{"compound": "CaY2BeO5", "space_group": "P21/c", "system": "interstitial O, in the growth that favours it most", "method": "ML-r2SCAN with HSE06 band edges", "remark": "further charges may be stable", "formation energy with the Fermi level at midgap [eV]": 1.16}
{"compound": "BaSr2Si2O7", "space_group": "Cmcm", "system": "Li on Sr's site, in the growth that favours it most", "method": "ML-r2SCAN with HSE06 band edges", "remark": "further charges may be stable", "formation energy with the Fermi level at midgap [eV]": 0.28}
{"compound": "Sr₂GeO₄", "space_group": "Pna2₁", "system": "palladium interstitial (Pdᵢ)", "method": "an ML model of the study of a defect (r2SCAN, against HSE06's band edges)", "remark": "further charges may be stable", "E_form (mid-gap Fermi level, growth conditions favoring the defect) [eV]": 3.05}
{"compound": "CuZn₂GaTe₄", "space_group": "Pmn2₁", "system": "tin interstitial (Snᵢ)", "method": "an ML model of the study of a defect (r2SCAN, against HSE06's band edges)", "remark": "further charges may be stable", "E_form (mid-gap Fermi level, growth conditions favoring the defect) [eV]": 2.66}
{"compound": "BaInAlTe₄", "space_group": "I222", "system": "potassium replacing barium (K_Ba), in the growth environment that most promotes this defect", "method": "ML-r2SCAN with HSE06 band edges", "remark": "further charges may be stable", "formation energy with the Fermi level at midgap [eV]": 0.19}
{"compound": "Ag2CdSiTeSe3", "space_group": "Cm", "system": "interstitial H", "method": "an ML model of the study of a defect (r2SCAN+rVV10, against HSE06's band edges)", "remark": "further charges may be stable", "E_form (mid-gap Fermi level, growth conditions favoring the defect) [eV]": 1.51}
{"compound": "HgCd₂Te₂Se", "space_group": "Cmc2₁", "system": "nitrogen replacing selenium (N_Se), in the growth environment that most promotes this defect", "method": "ML-r2SCAN+rVV10 with HSE06 band edges", "remark": "further charges may be stable", "formation energy with the Fermi level at midgap [eV]": 3.54}
{"compound": "TiHf₂O₆", "space_group": "C2/c", "system": "antisite titanium on the hafnium sublattice (Ti_Hf), in the growth environment that most promotes this defect", "method": "ML-r2SCAN with HSE06 band edges", "remark": "further charges may be stable", "formation energy with the Fermi level at midgap [eV]": 0.60}
{"compound": "Ga₄ReBiO₁₁", "space_group": "P6₃", "system": "carbon replacing oxygen (C_O), in the growth environment that most promotes this defect", "method": "ML-r2SCAN with HSE06 band edges", "remark": "further charges may be stable", "formation energy with the Fermi level at midgap [eV]": 4.27}
{"compound": "Ti8SnSi15O48", "space_group": "P1", "system": "Pm on Sn's site, in the growth that favours it most", "method": "ML-r2SCAN with HSE06 band edges", "remark": "further charges may be stable", "formation energy with the Fermi level at midgap [eV]": 1.74}
{"compound": "Zr₃N₄", "space_group": "I4̄3d", "system": "hydrogen interstitial (Hᵢ), in the growth environment that most promotes this defect", "method": "ML-r2SCAN with HSE06 band edges", "remark": "further charges may be stable", "formation energy with the Fermi level at midgap [eV]": 1.59}
{"compound": "K3YBi2S6", "space_group": "C2/m", "system": "Mg on Y's site, in the growth that favours it most", "method": "ML-r2SCAN+rVV10 with HSE06 band edges", "remark": "further charges may be stable", "formation energy with the Fermi level at midgap [eV]": -0.17}
{"compound": "BiTeO₄", "space_group": "C2", "system": "cobalt replacing oxygen (Co_O), in the growth environment that most promotes this defect", "method": "ML-r2SCAN with HSE06 band edges", "remark": "further charges may be stable", "formation energy with the Fermi level at midgap [eV]": 2.87}
{"compound": "CsTmS₂", "space_group": "R3̄m", "system": "magnesium replacing thulium (Mg_Tm), in the growth environment that most promotes this defect", "method": "ML-r2SCAN+rVV10 with HSE06 band edges", "remark": "further charges may be stable", "formation energy with the Fermi level at midgap [eV]": 0.40}
{"compound": "Cd₇ZnTe₈", "space_group": "F4̄3m", "system": "praseodymium replacing zinc (Pr_Zn), in the growth environment that most promotes this defect", "method": "ML-r2SCAN+rVV10 with HSE06 band edges", "remark": "further charges may be stable", "formation energy with the Fermi level at midgap [eV]": 1.15}
{"compound": "Ba₄Y₃AgF₁₈", "space_group": "Cm", "system": "niobium replacing yttrium (Nb_Y), in the growth environment that most promotes this defect", "method": "ML-r2SCAN with HSE06 band edges", "remark": "further charges may be stable", "formation energy with the Fermi level at midgap [eV]": 2.88}
{"compound": "CdZn₂S₃", "space_group": "Cmc2₁", "system": "promethium replacing zinc (Pm_Zn), in the growth environment that most promotes this defect", "method": "ML-r2SCAN+rVV10 with HSE06 band edges", "remark": "further charges may be stable", "formation energy with the Fermi level at midgap [eV]": 0.94}
{"compound": "CuInSe₂", "space_group": "I4̄2d", "system": "silver interstitial (Agᵢ)", "method": "an ML model of the study of a defect (r2SCAN, against HSE06's band edges)", "remark": "further charges may be stable", "E_form (mid-gap Fermi level, growth conditions favoring the defect) [eV]": 1.09}
{"compound": "TmPrO₃", "space_group": "R3̄", "system": "oxygen vacancy (V_O)", "method": "an ML model of the study of a defect (r2SCAN, against HSE06's band edges)", "remark": "further charges may be stable", "E_form (mid-gap Fermi level, growth conditions favoring the defect) [eV]": -0.69}
{"compound": "MgCd₃Se₄", "space_group": "P4̄3m", "system": "lithium replacing cadmium (Li_Cd)", "method": "an ML model of the study of a defect (r2SCAN+rVV10, against HSE06's band edges, with one trapped carrier's self-interaction removed)", "remark": "further charges may be stable", "E_form (mid-gap Fermi level, growth conditions favoring the defect) [eV]": 0.40}
{"compound": "MgZnTe₂", "space_group": "Immm", "system": "antisite tellurium on the zinc sublattice (Te_Zn), in the growth environment that most promotes this defect", "method": "ML-r2SCAN+rVV10 with HSE06 band edges", "remark": "further charges may be stable", "formation energy with the Fermi level at midgap [eV]": 1.41}
{"compound": "ZnBeS₂", "space_group": "Pna2₁", "system": "phosphorus replacing sulfur (P_S)", "method": "an ML model of the study of a defect (r2SCAN+rVV10, against HSE06's band edges, with one trapped carrier's self-interaction removed)", "remark": "further charges may be stable", "E_form (mid-gap Fermi level, growth conditions favoring the defect) [eV]": 0.51}
{"compound": "SnN₂Se₂", "space_group": "C2/m", "system": "nitrogen vacancy (V_N), in the growth environment that most promotes this defect", "method": "ML-r2SCAN with HSE06 band edges", "remark": "further charges may be stable", "formation energy with the Fermi level at midgap [eV]": 1.98}
{"compound": "CdGeAsP", "space_group": "Cc", "system": "magnesium replacing cadmium (Mg_Cd), in the growth environment that most promotes this defect", "method": "ML-r2SCAN with HSE06 band edges", "remark": "further charges may be stable", "formation energy with the Fermi level at midgap [eV]": 0.17}
{"compound": "Bi₂O₂(SeO₃)", "space_group": "Aem2", "system": "lithium interstitial (Liᵢ), in the growth environment that most promotes this defect", "method": "ML-r2SCAN+rVV10 with HSE06 band edges", "remark": "further charges may be stable", "formation energy with the Fermi level at midgap [eV]": 0.85}
{"compound": "CuTaWO₇", "space_group": "P1", "system": "native copper interstitial (Cuᵢ), in the growth environment that most promotes this defect", "method": "ML-r2SCAN with HSE06 band edges", "remark": "further charges may be stable", "formation energy with the Fermi level at midgap [eV]": -0.11}
{"compound": "DyAl₂O₄Cl", "space_group": "P4/mmm", "system": "antisite dysprosium on the aluminum sublattice (Dy_Al), in the growth environment that most promotes this defect", "method": "ML-r2SCAN with HSE06 band edges", "remark": "further charges may be stable", "formation energy with the Fermi level at midgap [eV]": 1.98}
{"compound": "PaFeSiGeO8", "space_group": "I-4m2", "system": "interstitial Pa, in the growth that favours it most", "method": "ML-r2SCAN+rVV10 with HSE06 band edges", "remark": "further charges may be stable", "formation energy with the Fermi level at midgap [eV]": 3.83}
{"compound": "MgInAgSe₂S", "space_group": "Cm", "system": "indium vacancy (V_In), in the growth environment that most promotes this defect", "method": "ML-r2SCAN+rVV10 with HSE06 band edges", "remark": "further charges may be stable", "formation energy with the Fermi level at midgap [eV]": 2.30}
{"compound": "Y₂HfSe₅", "space_group": "Pnma", "system": "hafnium vacancy (V_Hf), in the growth environment that most promotes this defect", "method": "ML-r2SCAN with HSE06 band edges", "remark": "further charges may be stable", "formation energy with the Fermi level at midgap [eV]": 1.91}
{"compound": "Au₃SnP₇", "space_group": "P2₁/m", "system": "tellurium replacing phosphorus (Te_P), in the growth environment that most promotes this defect", "method": "ML-r2SCAN with HSE06 band edges", "remark": "further charges may be stable", "formation energy with the Fermi level at midgap [eV]": 1.45}
{"compound": "CdGeAs2", "space_group": "I-42d", "system": "interstitial I", "method": "an ML model of the study of a defect (r2SCAN, against HSE06's band edges)", "remark": "further charges may be stable", "E_form (mid-gap Fermi level, growth conditions favoring the defect) [eV]": 3.61}